Estimates from a network trained on simulations for materials that may not exist (not calculations)

A neutral O vacancy in Ca6Y3Cr3Si3Mo2O25 (space group P1) (O-rich) was studied in ML-r2SCAN, where its defect formation enthalpy ΔH_f equals 5.22 eV. Within ML-HSE06 + spin-orbit coupling, the interface of GaSb with In0.9375Al0.0625As0.5Sb0.5, coherently strained to (001)-oriented In0.75Al0.25As (remark: this method failed a lab check) is found to have a valence band lineup (GaSb measured from In0.9375Al0.0625As0.5Sb0.5) of 0.16 eV.